Surrogate-model predictions for materials that may not exist (not simulated directly):

formula  symmetry  system  functional  remark  result
F-43m AlP(110) on I4/mmm OsAl2(101)  -  -  ML-r²SCAN+rVV10 with HSE06 band edges  -  ΔEv (AlP relative to OsAl2) -1.3 eV
K2CuBi  Cmcm  at 300 K  ML-r²SCAN+rVV10  -  lattice contribution to thermal conductivity in the isotopically pure limit 0.9 W m-1 K-1
InZnHf6  I4/mmm  -  ML-r2SCAN meta-GGA  -  plasma frequency 3.0 eV
AlInCaSe4  P4/nbm  -  ML-r²SCAN and r²SCAN+rVV10  -  optical permittivity ε_opt 6.1
amorphous Hf0.7Nb0.3O2.15 on GaN  -  -  ML-r²SCAN with hybrid band edges  a learned potential made the glass; this method failed a lab check  ΔEc (Hf0.7Nb0.3O2.15 relative to GaN) 1.2 eV
amorphous Sb24Se52Te24  -  -  ML-r²SCAN+D3  a learned potential made the glass  ΔE_form 0.0 eV/atom
Hf4Sr12SbAs3Se10  P21/c  neutral vacancy on the Se sublattice, at the Se-rich extreme  ML-r²SCAN+rVV10  -  formation energy E_f 5.1 eV
fcc copper  -  dilute Au dopant  ML-r2SCAN meta-GGA  -  heat of solution with respect to the pure elemental solute 0.1 eV
Y2Ba2O5  C2/m  substitutional Sr on the Ba site  ML-DD-RSH-CAM  further charges may be stable  charge-state transition level (0/+) referenced to the VBM 1.4 eV
glassy Bi0.49Zr0.39B0.12O1.171N0.35  -  -  ML-r²SCAN+rVV10  a learned potential made the glass  per-atom formation energy -2.1 eV/atom
In3Se2S2  P-3m1  -  ML-r²SCAN+rVV10, quasi-harmonic to first order  -  average linear CTE at 300 K (r2SCAN) 15 ppm/K
Rh2Pt11Sc11  P2/c  -  ML-r2SCAN meta-GGA  -  direction-averaged coefficient of linear thermal expansion (CLTE) at 300 K 10 ppm/K
Ga2InRuSc4  R-3m  -  ML-r2SCAN meta-GGA  -  predicted VBM–CBM gap 0.0 eV
Ba2SmRh4Sn3  P-4m2  -  ML-r2SCAN meta-GGA  -  plasma frequency 2.8 eV
Cd3Te2S  Cc  -  ML-r2SCAN meta-GGA  -  bulk modulus 46 GPa
Pt7MnCu2P3  I-4m2  -  ML-r2SCAN meta-GGA  -  plasma frequency 3.3 eV
Re2N  P63/mmc  -  ML-DFT-LDA  -  formation energy from the elements -0.2 eV/atom
Ti3Ac2K2O10  I4/mmm  -  ML-r2SCAN meta-GGA  -  formation energy from the elements -3.3 eV/atom
Y2PdGa  P21/m  -  ML-r2SCAN meta-GGA  -  electron-phonon resistivity at 300 K 75 μΩ-cm
In0.25Ga0.75As0.3125P0.6875/In0.1875Al0.6875Ga0.125As interface on GaAs(001)  -  -  ML-HSE06+SOC  this method failed a lab check  ΔEc (In0.1875Al0.6875Ga0.125As relative to In0.25Ga0.75As0.3125P0.6875) 0.1 eV
glassy Ge12Te39Se49  -  -  ML-r²SCAN+rVV10  a learned potential made the glass  density 4.9 g/cc
Pd14Sn7Ag4In8La8  Cmm2  -  ML-r2SCAN meta-GGA  -  shear modulus G 33 GPa
Al3Sc(111) bonded to baddeleyite-structured HfO2(−111)  -  -  ML-r²SCAN+rVV10 with HSE06 band edges  -  φBn 1.6 eV
IrMn3S6  R-3  -  ML-HSE06 hybrid DFT  -  predicted VBM–CBM gap 0.0 eV
Hf2SeS3  P-3m1  -  ML-r²SCAN+rVV10  -  hole effective mass 0.7 m₀
NaTa0.5Sb0.5O3/NaSbO3 interface on SrSnO3(001)  -  -  an ML model of a dielectric-dependent hybrid+SOC  this method failed a lab check  ΔEv (NaTa0.5Sb0.5O3 relative to NaSbO3) 0.1 eV
V3Ni6PPd2S11  R-3m  -  ML-r2SCAN meta-GGA  -  predicted VBM–CBM gap 0.0 eV
crystalline Nb3PbN4 on amorphous Al2O3 with 4.5 O/nm² between them  -  -  ML-r2SCAN meta-GGA  a learned potential made the glass; this method failed a lab check  WF_eff 5.1 eV
Zn2KCs3H8  P-3m1  (0001) face, from the bulk band edges  ML-r2SCAN meta-GGA  -  ionization potential 4.0 eV
Sr2Ce3O8  Cmm2  -  ML-HSE06 hybrid DFT  without LO-TO splitting  highest optical phonon frequency at Γ 629 cm⁻¹
AlRu5Ti4  P4/mmm  (101) face  ML-RPBE  -  DFT (RPBE) adsorption energy for H* -0.7 eV
AgBa2O2Cl  R-3m  -  ML-HSE06 hybrid DFT  -  predicted VBM–CBM gap 4.1 eV